ML estimates.

We ran an ML model of the study of adsorption in HSE06+D4 (starting from r2SCAN's structures) on the (410) surface of NiCuN [Pnma] and found that its adsorption energy of H by HSE06+D4 is -0.71 eV. When the (001) surface plane of SrAu4Ga4 [P42/nmc, #137] is calculated with an ML model of the study of adsorption in HSE06+D4 (starting from r2SCAN's structures), the adsorption energy of COOH by HSE06+D4 is -1.33 eV. When the (311) surface plane of HfZrTi6Si8 [C2/m, #12] is calculated with ML-r2SCAN meta-GGA, the adsorption energy of H by r2SCAN is -0.33 eV. When the (110) surface plane of Mn2Co5Rh13 [P4/mmm, #123] is calculated with ML-r2SCAN meta-GGA, the adsorption energy of O by r2SCAN is -0.33 eV. When the (001) surface plane of Ba2NiAu [Amm2, #38] is calculated with an ML model of the study of adsorption in HSE06 (starting from r2SCAN's structures), the adsorption energy of F by HSE06 is -2.51 eV. When the (116) surface of PuAl3Si4Ni [I-4m2] is calculated with ML-RPBE, the adsorption energy of N by RPBE is -0.76 eV. When the (010) surface of Pd2Te [Cmc21] is calculated with an ML model of the study of adsorption in HSE06+D4 (starting from r2SCAN's structures), the adsorption energy of H by HSE06+D4 is -0.12 eV. When the (110) surface of TiMoPt2 [P4/mmm] is calculated with an ML model of the study of adsorption in HSE06+D4 (starting from r2SCAN's structures), the adsorption energy of H by HSE06+D4 is -0.94 eV. We ran ML-RPBE on the (311) surface plane of MnRhAl [F-43m, #216] and found that its adsorption energy of H by RPBE is -0.31 eV. When the (111) surface of Ti2MnCoPt2Ga2 [P-4m2] is calculated with ML-RPBE, the adsorption energy of OH by RPBE is -1.17 eV. We ran ML-RPBE on the (011) surface of Mo4N3 [Imm2] and found that its adsorption energy of H by RPBE is -0.99 eV. We ran ML-RPBE on the (001) surface of Sc4RuGa [P4/mmm] and found that its adsorption energy of CH3 by RPBE is 0.24 eV. We ran an ML model of the study of adsorption in HSE06+D4 (starting from r2SCAN's structures) on the (10-14) surface plane of ScTiC2 [R-3m, #166] and found that its adsorption energy of NH3 by HSE06+D4 is -1.45 eV. When the (20-25) surface of W5PtC4 [P-6m2] is calculated with ML-RPBE, the adsorption energy of H by RPBE is -0.83 eV. We ran ML-RPBE on the (100) surface plane of Rh2PSi [Pmc21, #26] and found that its adsorption energy of CO by RPBE is -1.05 eV. When the (331) surface plane of CrFeAl2 [Fm-3m, #225] is calculated with an ML model of the study of adsorption in HSE06 (starting from r2SCAN's structures), the adsorption energy of CH3 by HSE06 is 0.46 eV.